Surrogate-model predictions

{"formula": "zincblende GaP", "sg": "F-43m, cubic", "case": "Be_i-H_i", "xc": "ML-estimated HSE06 hybrid DFT", "binding energy of the complex for Be_i²⁺ + H_i⁺ -> (Be_i-H_i)³⁺ (energy cost of separating the pair) [eV]": -0.67}
{"formula": "c-In2O3", "case": "F_i-O_i", "xc": "ML-HSE06 hybrid DFT", "binding energy of the complex for F_i⁰ + O_i⁺ -> (F_i-O_i)⁺ (energy cost of separating the pair) [eV]": 0.77}
{"formula": "diamond cubic Si", "sg": "Fd-3m, cubic", "case": "Pd_Si-Pd_Si", "xc": "surrogate HSE06 hybrid DFT", "binding energy of the complex for Pd_Si⁰ + Pd_Si⁺ -> (Pd_Si-Pd_Si)⁺ (energy cost of separating the pair) [eV]": 1.19}
{"formula": "hexagonal La2O3", "case": "Ca_La-H_i", "xc": "ML-estimated HSE06 hybrid DFT", "binding energy of the complex for Ca_La⁻ + H_i⁺ -> (Ca_La-H_i)⁰ (energy cost of separating the pair) [eV]": 0.39}
{"formula": "wurtzite AlN", "case": "Ca_Al-Sn_Al", "xc": "ML-HSE06 hybrid DFT", "binding energy of the complex for Fermi level at the valence band maximum (energy cost of separating the pair) [eV]": -0.2}
{"formula": "zinc-blende ZnSe", "sg": "F-43m", "case": "C on Zn's site next to interstitial K", "xc": "ML-predicted HSE06 hybrid DFT", "binding energy of the complex for Fermi level at the conduction band minimum (energy cost of separating the pair) [eV]": 1.44}
{"formula": "zinc-blende InP", "sg": "F-43m", "case": "B on In's site next to interstitial F", "xc": "ML-predicted HSE06 hybrid DFT", "binding energy of the complex for neutral pair from neutral constituents (energy cost of separating the pair) [eV]": 0.41}
{"formula": "wurtzite GaN", "case": "Na_Ga-S_N", "xc": "ML-HSE06 hybrid DFT", "binding energy of the complex for Na_Ga⁻ + S_N⁺ -> (Na_Ga-S_N)⁰ (energy cost of separating the pair) [eV]": 0.95}
{"formula": "HfO2", "sg": "Pca21", "case": "Lu on Hf's site next to interstitial Be", "xc": "surrogate HSE06 hybrid DFT", "binding energy of the complex for Fermi level in the middle of the gap (energy cost of separating the pair) [eV]": 0.52}
{"formula": "hexagonal BN", "case": "V_N-K_i", "xc": "ML-predicted HSE06 hybrid DFT", "binding energy of the complex for V_N⁰ + K_i⁺ -> (V_N-K_i)⁺ (energy cost of separating the pair) [eV]": 1.41}
{"formula": "rhombohedral perovskite LaAlO3", "case": "V_Al-Na_i", "xc": "estimated HSE06 hybrid DFT", "binding energy of the complex for V_Al⁰ + Na_i⁺ -> (V_Al-Na_i)⁺ (energy cost of separating the pair) [eV]": 1.46}
{"formula": "α-Al2O3", "case": "Hf_Al-Y_Al", "xc": "surrogate HSE06 hybrid DFT", "binding energy of the complex for Hf_Al⁺ + Y_Al⁺ -> (Hf_Al-Y_Al)²⁺ (energy cost of separating the pair) [eV]": -0.1}
{"formula": "tungstenite (WS2)", "sg": "P6_3/mmc, hexagonal", "case": "In_W-In_W", "xc": "surrogate HSE06 hybrid DFT", "binding energy of the complex for In_W²⁻ + In_W⁻ -> (In_W-In_W)³⁻ (energy cost of separating the pair) [eV]": -0.91}
{"formula": "rutile TiO2", "sg": "P4_2/mnm, tetragonal", "case": "F_O-O_Ti", "xc": "ML-estimated HSE06 hybrid DFT", "binding energy of the complex for F_O⁺ + O_Ti⁺ -> (F_O-O_Ti)²⁺ (energy cost of separating the pair) [eV]": 0.44}
{"formula": "monoclinic InGaZnO4", "sg": "P2/m, monoclinic", "case": "Fe_Zn-Sc_Zn, an ordered alloy", "xc": "estimated HSE06 hybrid DFT", "binding energy of the complex for neutral pair from neutral constituents (energy cost of separating the pair) [eV]": 0.14}
{"formula": "cubic CaF2", "sg": "Fm-3m, cubic", "case": "O_F-Si_F", "xc": "ML-HSE06 hybrid DFT", "binding energy of the complex for neutral pair from neutral constituents (energy cost of separating the pair) [eV]": 2.93}
{"formula": "4H-SiC", "sg": "P6_3mc, hexagonal", "case": "Ga_C-O_C", "xc": "ML-estimated HSE06 hybrid DFT", "binding energy of the complex for Ga_C⁻ + O_C⁺ -> (Ga_C-O_C)⁰ (energy cost of separating the pair) [eV]": 1.14}
{"formula": "tetragonal HfSiO4", "sg": "I4_1/amd, tetragonal", "case": "Ga_Si-La_Hf", "xc": "ML-predicted HSE06 hybrid DFT", "binding energy of the complex for Ga_Si⁻ + La_Hf⁻ -> (Ga_Si-La_Hf)²⁻ (energy cost of separating the pair) [eV]": -0.4}
{"formula": "monoclinic ZrO2", "case": "Li_Zr-Y_Zr", "xc": "estimated HSE06 hybrid DFT", "binding energy of the complex for neutral pair from neutral constituents (energy cost of separating the pair) [eV]": 1.25}
{"formula": "beta-Si3N4", "case": "Hf_Si-Sr_Si", "xc": "estimated HSE06 hybrid DFT", "binding energy of the complex for Hf_Si⁰ + Sr_Si⁻ -> (Hf_Si-Sr_Si)⁻ (energy cost of separating the pair) [eV]": 0.44}
{"formula": "zincblende ZnTe", "case": "Ni_Zn-Te_Zn", "xc": "ML-estimated HSE06 hybrid DFT", "binding energy of the complex for neutral pair from neutral constituents (energy cost of separating the pair) [eV]": 0.16}
{"formula": "wurtzite BeO", "sg": "P63mc", "case": "In on Be's site next to interstitial Cl", "xc": "surrogate HSE06 hybrid DFT", "binding energy of the complex for In_Be⁺ + Cl_i⁰ -> (In_Be-Cl_i)⁺ (energy cost of separating the pair) [eV]": 0.52}
{"formula": "monoclinic ordered Hf0.5Zr0.5O2", "sg": "Pc, monoclinic", "case": "C_O-Be_i, an ordered alloy", "xc": "estimated HSE06 hybrid DFT", "binding energy of the complex for C_O⁰ + Be_i²⁺ -> (C_O-Be_i)²⁺ (energy cost of separating the pair) [eV]": 1.13}
{"formula": "zincite (ZnO)", "case": "C_Zn-V_Zn", "xc": "ML-HSE06 hybrid DFT", "binding energy of the complex for C_Zn²⁺ + V_Zn⁻ -> (C_Zn-V_Zn)⁺ (energy cost of separating the pair) [eV]": 2.09}
{"formula": "β-Ga2O3", "sg": "C2/m, monoclinic", "case": "P_O-Re_Ga", "xc": "surrogate HSE06 hybrid DFT", "binding energy of the complex for P_O⁻ + Re_Ga⁺ -> (P_O-Re_Ga)⁰ (energy cost of separating the pair) [eV]": 0.87}
{"formula": "cubic diamond (C)", "case": "Be_C-Na_i", "xc": "surrogate HSE06 hybrid DFT", "binding energy of the complex for Be_C⁻ + Na_i⁺ -> (Be_C-Na_i)⁰ (energy cost of separating the pair) [eV]": 2.31}
{"formula": "zincblende AlAs", "case": "C_As-F_As", "xc": "estimated HSE06 hybrid DFT", "binding energy of the complex for neutral pair from neutral constituents (energy cost of separating the pair) [eV]": 1.5}
{"formula": "CuAu-type In0.5Ga0.5As", "case": "Mg_Ga-Sb_Ga, an ordered alloy", "xc": "ML-estimated HSE06 hybrid DFT", "binding energy of the complex for Fermi level at the conduction band minimum (energy cost of separating the pair) [eV]": 0.48}
{"formula": "2H-MoS2", "case": "B_Mo-P_S", "xc": "ML-predicted HSE06 hybrid DFT", "binding energy of the complex for B_Mo⁻ + P_S⁻ -> (B_Mo-P_S)²⁻ (energy cost of separating the pair) [eV]": 0.12}
{"formula": "Si2N2O", "sg": "Cmc21", "case": "vacancy of Si next to interstitial Cu", "xc": "ML-predicted HSE06 hybrid DFT", "binding energy of the complex for Fermi level in the middle of the gap (energy cost of separating the pair) [eV]": 4.39}
{"formula": "cubic Y2O3", "sg": "Ia-3, cubic", "case": "Na_Y-Cl_i", "xc": "estimated HSE06 hybrid DFT", "binding energy of the complex for Na_Y⁻ + Cl_i⁺ -> (Na_Y-Cl_i)⁰ (energy cost of separating the pair) [eV]": 1.56}
{"formula": "zincblende GaAs", "sg": "F-43m, cubic", "case": "Ge_Ga-Ni_Ga", "xc": "estimated HSE06 hybrid DFT", "binding energy of the complex for Fermi level at the valence band maximum (energy cost of separating the pair) [eV]": 0.06}